According to ML-DD-RSH-CAM, Si on Te's site in Si(TeO3)2 (space group P21/c) (remark: further charges may be stable) has a (0/-1) level relative to the valence band maximum of 4.55 eV.